formula & space group & system & functional & remark & result \\
\hline
Be$_{4}$ZnS$_{5}$(11$\bar{2}$0) surface & R3m, no. 160 & - & ML-r2SCAN+rVV10 & - & VBM depth below vacuum 6.4 eV \\
Sr3Ca2Si2N6 & P4/ncc & - & ML-HSE06 & - & electronic contribution to the dielectric constant 4.6 \\
Pd$_{2}$Si (0001) (P$\bar{6}$2m) on AlF$_{3}$ (01$\bar{1}$2) (R$\bar{3}$c) & - & - & ML-r2SCAN+rVV10 with HSE06 band edges & this method failed a lab check & n-type SBH 2.2 eV \\
InAs (110) with a VB overlayer & - & - & ML-r2SCAN with HSE06 band edges & this method failed a lab check & n-type SBH -0.5 eV \\
Hf$_{4}$MnPd$_{3}$(112) surface & P4/mmm, no. 123 & - & ML-r2SCAN & - & electron work function 4.0 eV \\
LaSm$_{7}$Sc$_{3}$Br$_{3}$O$_{15}$ & R$\bar{3}$, no. 148 & - & ML-r2SCAN & without LO-TO splitting & highest Γ-point phonon frequency 641 cm⁻¹ \\
Ba$_{2}$MoO$_{5}$ & Pna2$_{1}$, no. 33 & for T = 300 K & ML-r2SCAN & - & phonon thermal conductivity of the isotopically pure crystal 1.4 W m⁻¹ K⁻¹ \\
PdTiTeO$_{6}$ & C2, no. 5 & O hopping between interstitial positions, path: the easiest & ML-HSE06 on a learned potential's paths & - & migration barrier 1.2 eV \\